# Values estimated by a neural network for materials that may not exist (not simulated directly)

ML-r²SCAN gives amorphous SiO2/HfO2 with an oxide layer of Zr, at 10.9×10¹⁴ cations/cm² (remark: a learned potential made the glass; this method failed a lab check; the HfO2 is largely crystalline) a shift in threshold voltage of -0.09 V.

ML-r²SCAN gives the amorphous SiO2/HfO2 interface modified by an oxide layer of 75 at.% Ta and 25 at.% Sc on a cation basis (remark: a learned potential made the glass; this method failed a lab check; the HfO2 is largely crystalline) a shift in threshold voltage of -0.12 V.

ML-r²SCAN gives the amorphous SiO2/HfO2 interface modified by an oxide layer of 50 at.% B and 50 at.% Ra on a cation basis (remark: a learned potential made the glass; this method failed a lab check; the HfO2 is largely crystalline) a shift in threshold voltage of -0.93 V.

ML-r²SCAN predicts that amorphous SiO2/HfO2 with an oxide layer of 75% Lu and 25% Sc (remark: a learned potential made the glass; this method failed a lab check; the HfO2 is largely crystalline) has a shift in threshold voltage of -0.22 V.